Predictions of a model fitted to DFT for known or invented materials (not first-principles results)

Within ML-DFT-r2SCAN, NaHf2(PO4)3 (space group R-3c) is found to have a vibrational free energy (600 K) of -20 meV/atom.
Within ML-DFT-r2SCAN, Li₃SnP₇ (lithium tin phosphide) (space group P2₁/m) is found to have a vibrational free energy (600 K) of -89 meV/atom.
Y3Au2 (space group R-3) was studied in ML-DFT-r2SCAN, where its vibrational free energy (600 K) equals -243 meV/atom.
Sr₆As₂Te₃ (space group R3̄c) was studied in ML-r2SCAN+rVV10, where its vibrational free energy (600 K) equals -226 meV/atom.
RhOF (space group Pmmn) was studied in ML-r2SCAN+rVV10, where its vibrational free energy (600 K) equals -34 meV/atom.
Within ML-r2SCAN+rVV10, InSbTe₃ (space group P2₁/m) is found to have a vibrational free energy (600 K) of -251 meV/atom.
V9Cd8Mo3O32 (space group P-1) was studied in ML-r2SCAN+U, where its vibrational free energy (600 K) equals -51 meV/atom.
Within ML-r2SCAN+U, NiSiO₃ (space group C2/c) is found to have a vibrational free energy (600 K) of -3 meV/atom.
Ca₅V₃O₁₃ (calcium vanadium oxide) (space group P1) was studied in ML-DFT-r2SCAN, where its vibrational free energy (600 K) equals -51 meV/atom.
Within ML-DFT-r2SCAN, Ca4PtO6 (space group R-3c) is found to have a vibrational free energy (600 K) of -60 meV/atom.
Y₂Ag₂TeSe₃ (space group Cm) was studied in ML-r2SCAN+rVV10, where its vibrational free energy (600 K) equals -219 meV/atom.
Within ML-DFT-r2SCAN, InCoGe (indium cobalt germanide) (space group Pnma) is found to have a vibrational free energy (600 K) of -169 meV/atom.
Within ML-DFT-r2SCAN, Ba5La3Cu2Rh4 (space group R-3m) is found to have a vibrational free energy (600 K) of -269 meV/atom.
Within ML-r2SCAN+U, SrNiTeO₆ (space group P312) is found to have a vibrational free energy (600 K) of -29 meV/atom.
IrSb2 (space group P21/c) was studied in ML-DFT-r2SCAN, where its vibrational free energy (600 K) equals -166 meV/atom.
Within ML-r2SCAN+rVV10, SmZnI3O (space group R-3m) is found to have a vibrational free energy (600 K) of -206 meV/atom.
Within ML-DFT-r2SCAN, Ta2ZnN (space group P-3m1) is found to have a vibrational free energy (600 K) of -117 meV/atom.
Within ML-r2SCAN+U, Li14Mn4FeO12 (space group P-3) is found to have a vibrational free energy (600 K) of -24 meV/atom.
MnSiF₆ (space group R3̄) was studied in ML-r2SCAN+U, where its vibrational free energy (600 K) equals -52 meV/atom.
Zn₇Ni₄GeN₈ (space group I4/mmm) was studied in ML-DFT-r2SCAN, where its vibrational free energy (600 K) equals -77 meV/atom.
Within ML-DFT-r2SCAN, NdAsO₄ (space group I4₁/a) is found to have a vibrational free energy (600 K) of -39 meV/atom.
Within ML-DFT-r2SCAN, Ca₃La₁₁Ge₄N₆ (space group P3m1) is found to have a vibrational free energy (600 K) of -169 meV/atom.
Within ML-DFT-r2SCAN, Rb₂Zr(BO₃)₂ (space group R3̄m) is found to have a vibrational free energy (600 K) of -34 meV/atom.
Within ML-r2SCAN+U, CaHg₂F₆ (calcium mercury fluoride) (space group P4₂/mnm) is found to have a vibrational free energy (600 K) of -151 meV/atom.